Estimates from a network trained on simulations.

When a Hf₅Si₃ contact to Si(001), with segregated Sb is calculated with ML-r2SCAN, the interface energy per unit area is 1.1 J/m^2.

We ran ML-r2SCAN on an IrSr gate on amorphous SiO₂ (remark: a learned potential made the glass) and found that its unrelaxed work of separation is 2.0 J/m^2.

We ran ML-r2SCAN on the (100) surface of Cu6Ni16C7 [Fm-3m] and found that its surface formation energy is 2.0 J/m^2.

We ran ML-r2SCAN with HSE06 band edges on a fluorine atom occupying a sulfur lattice site (F_S) in Lu₅GaS₉ [P1̄, triclinic] (remark: further charges may be stable) and found that its (0/1+) charge transition level above the VBM is 2.7 eV.

We ran ML-r2SCAN+rVV10 on the (010) surface of Al₃AsS₃ [Cm, monoclinic] and found that its ionization energy is 6.1 eV.

When Dy(SO₃)F [P2₁/m, monoclinic] is calculated with ML-r2SCAN, the G-modulus is 27 GPa.

We ran ML-r2SCAN on YAuF6 [R-3] (at 300 K) and found that its isotopically pure κph is 1.9 W/(m·K).

We ran ML-r2SCAN on PtAl₃ [I4/mmm, tetragonal] and found that its E_f is -0.6 eV atom⁻¹.

We ran ML-r2SCAN on MnIn₂Ga₂Co₂ [P2₁/m, monoclinic] and found that its bulk modulus B0 is 89 GPa.

When melt-quenched amorphous Fe₀.₇₉Zr₀.₀₇Co₀.₀₄B₀.₁ is calculated with ML-r2SCAN (remark: a learned potential made the glass; the modulus is about 15% above a fully relaxed glass's), the elastic modulus is 144 GPa.

We ran ML-r2SCANh on CaTe₂Cu₆ [Cmcm, orthorhombic] and found that its εs is 20.

When amorphous Ge38Se51S11 is calculated with ML-r2SCAN with HSE06's shift (remark: a learned potential made the glass; this method failed a lab check), the estimated Tauc optical gap is 1.4 eV.